Predictions of a model fitted to DFT for real and hypothetical materials:

When hexagonal Y7P3 (P63mc, hexagonal) is calculated with ML-DFT-r2SCAN, the sunlight absorbed by an opaque piece is 52 %.
We ran ML-DFT-r2SCAN on BaTaAsO6 (P-31c) and found that its Debye temperature of the mean phonon frequency is 715 K.